{"compound": "BaY3F11", "space_group": "Pmma", "method": "ML-r2SCAN meta-GGA", "hole effective mass m_h* [m0]": 7}
{"compound": "(100) orthorhombic Ca₃Mg₂Al₃Zn surface", "space_group": "Amm2", "method": "ML-r2SCAN meta-GGA", "vacuum work function [eV]": 3.1}
{"compound": "orthorhombic Ta₆NbW", "space_group": "Cmmm", "method": "ML-r2SCAN meta-GGA", "estimated energy gap [eV]": 0.0}
{"compound": "InNbO₄(010) covered by NbTe₄(110)", "method": "ML-r²SCAN+rVV10 with HSE06 band edges", "remark": "this method failed a lab check", "barrier height Φ_Bn [eV]": 1.7}